Compound & Symmetry & System & Method & Specific surface energy [J m⁻²] \\
\hline
Ta$_3$Hg$_2$B$_4$ (tantalum mercury boride) & #71 & (001) facet & ML-DFT-r2SCAN & 0.50 \\
GdRu2Rh & P63/mmc & (11-20) surface & ML-DFT-r2SCAN & 1.97 \\
ScGaO & I4/mmm & (114) surface & ML-DFT-r2SCAN & 0.86 \\
Hf6Ru6FeAl & R-3 & (11-23) surface & ML-DFT-r2SCAN & 2.74 \\